Formula; Space group; System; Theory; Remark; Result
NaSbO(OH)4; P-43m; -; ML-r2SCAN; -; valence-band hole effective mass 9.2 m_e
a-Te57Se19Sb15Ge9; -; -; ML-HSE06; a learned potential made the glass; estimated electronic band gap ignoring tail states 1.34 eV
FeVS2O8; P21/c; -; ML-r²SCAN+U+rVV10; -; shear modulus 40.7 GPa
NbVWMo3 intermetallic; P2_1/m; (001)-oriented surface; ML-RPBE; -; N adsorption energy (RPBE) -1.83 eV
P2Pd2STe; P2_12_12; (010)-oriented surface; ML-RPBE; -; H adsorption energy (RPBE) -0.17 eV
Nb3Si; Pm-3n; (310) surface; ML-r2SCAN; -; E_surf 2.24 J/m^2
a-Ta2O5-Al2O3-TeO2 (27.6 mol% TeO2 and 24.1 mol% Al2O3, balance Ta2O5); -; -; ML-r²SCAN with HSE06's shift; "a learned potential made the glass; this method failed a lab check"; estimated band gap energy by the Tauc method 4.49 eV
neodymium bismuth oxide (Nd3BiO6); P2/m; at 300 K; ML-r2SCAN; -; isotopically pure lattice thermal conductivity 2.57 W/(m K)
calcium lanthanum niobium oxide (Ca2LaNbO6); Pc; point defect Pt_Nb; ML-r²SCAN with HSE06 band edges; further charges may be stable; (−/0) thermodynamic transition level above the valence band edge 1.51 eV
amorphous Ge30Ti25Te37S8; -; -; ML-r²SCAN+rVV10; a learned potential made the glass; mass density ρ_m 5.13 g/cm3
GaSb/In0.8125Ga0.1875As0.75Sb0.25 on AlAs0.375Sb0.625(001); -; -; ML-HSE06 + SOC; this method failed a lab check; valence band offset ΔE_v (positive if lower in In0.8125Ga0.1875As0.75Sb0.25) 0.39 eV
amorphous La2O3-doped ZrO2 (3.6 mol% La2O3); -; -; ML-r²SCAN+rVV10; a learned potential made the glass; formation energy per atom -3.68 eV per atom